{"compound": "amorphous Sn66Al23Zn11 oxide", "method": "ML-r2SCAN", "remark": "a learned potential made the glass", "ε_s": 13.5}
{"compound": "a-Zr0.89La0.11O1.184N0.507", "method": "ML-r²SCAN+rVV10", "remark": "a learned potential made the glass", "formation energy E_f [eV atom⁻¹]": -3.04}
{"compound": "TlBTe2", "space_group": "I4/mcm", "method": "ML-r2SCAN", "remark": "without LO-TO splitting", "highest phonon wavenumber at q = 0 (without LO–TO splitting) [cm⁻¹]": 542}
{"compound": "Ta10Ag3Bi2", "space_group": "P-3m1", "method": "ML-PBEsol+SOC", "intrinsic resistivity at 300 K [μΩ·cm]": 81}
{"compound": "amorphous Zr75Ti25 oxide", "method": "ML-r²SCAN+rVV10", "remark": "a learned potential made the glass", "dens. [g/cm3]": 5.17}
{"compound": "Bi (01-12)–1L MoSe2 interface", "method": "ML-r²SCAN+rVV10", "W_ad (unrelaxed) [J/m2]": 0.36}
{"compound": "YGaAg2Te4O16(10-1) slab", "space_group": "C2/m", "method": "ML-r2SCAN", "surface energy γ [J/m2]": 0.83}
{"compound": "RaLa2Mn3O9", "space_group": "P-3m1", "method": "ML-r²SCAN+U", "shear modulus of elasticity [GPa]": 97}
{"compound": "orthorhombic perovskite-structured NaTaO3 (010)/CoAl (110) interface", "method": "ML-r²SCAN+rVV10", "remark": "this method failed a lab check", "work of separation [J/m2]": 0.63}
{"compound": "ZnS", "space_group": "P63mc", "system": "phosphorus incorporated on the sulfur sublattice (P_S)", "method": "an ML model of the study of a defect (r²SCAN, against HSE06's band edges)", "remark": "further charges may be stable", "energy of formation of the defect with the Fermi energy at the gap centre, in the growth limit that favours it [eV]": 0.55}
{"compound": "monoclinic ZnWO4 (110)/tetragonal BaSrTi2O6 (110) [perovskite (100)]", "method": "ML-r²SCAN+rVV10", "remark": "this method failed a lab check", "work of separation [J/m2]": 1.27}
{"compound": "wurtzite-structured BeO (11−20)/Re (0001) interface", "method": "ML-r²SCAN+rVV10", "remark": "this method failed a lab check", "work of separation [J/m2]": 0.91}
{"compound": "ZrPdAl6(113) slab", "space_group": "P4/mmm", "method": "ML-r2SCAN", "surface energy γ [J/m2]": 1.30}
{"compound": "Pm-3m ZrIr3(111) on Fm-3m Au(100)", "method": "ML-r²SCAN+rVV10", "remark": "this method failed a lab check", "work of separation [J/m2]": 3.63}
{"compound": "TaCo2Ga4", "space_group": "P-6m2", "method": "ML-r2SCAN", "K_0 [GPa]": 153}
{"compound": "RbLiNiS2", "space_group": "I-4m2", "method": "ML-r2SCAN", "CBM effective mass [m_e]": 1.31}
{"compound": "Ni86Co10B4 amorphous alloy (at.%)", "method": "ML-r2SCAN", "remark": "a learned potential made the glass", "formation energy E_f [eV atom⁻¹]": 0.10}
{"compound": "ordered ZnTe0.75Se0.25", "space_group": "P-43m", "system": "platinum incorporated on the zinc sublattice (Pt_Zn)", "method": "ML-r²SCAN+rVV10 with HSE06 band edges", "remark": "further charges may be stable", "charge-state transition level (+1/0) referenced to the VBM [eV]": 0.17}
{"compound": "Ccce AuSn4(110) on R-3c Al2O3(0001), fit 3", "method": "ML-r²SCAN+rVV10 with HSE06 band edges", "remark": "this method failed a lab check", "n-type SBH [eV]": 4.77}
{"compound": "SrPbBi4NiTiSi12O36", "space_group": "P3", "method": "ML-r2SCAN", "predicted band gap [eV]": 1.41}
{"compound": "In0.8125Ga0.1875As0.6875P0.3125/InAs0.375P0.625 on InP(001)", "method": "ML-HSE06+SOC", "remark": "this method failed a lab check", "hole barrier from In0.8125Ga0.1875As0.6875P0.3125 into InAs0.375P0.625 [eV]": 0.12}
{"compound": "CaLaMo2O6", "space_group": "Pm", "method": "ML-r²SCAN+U", "predicted band gap [eV]": 1.21}
{"compound": "CsBePO4", "space_group": "Pnma", "method": "ML-r²SCAN+U", "remark": "without LO-TO splitting", "highest phonon wavenumber at q = 0 (without LO–TO splitting) [cm⁻¹]": 1205}
{"compound": "WZrS4", "space_group": "Cmm2", "system": "interstitial H, in the growth that favours it most", "method": "ML-r²SCAN+rVV10 with HSE06 band edges", "remark": "further charges may be stable", "energy of defect formation with the Fermi level at the gap centre [eV]": 1.51}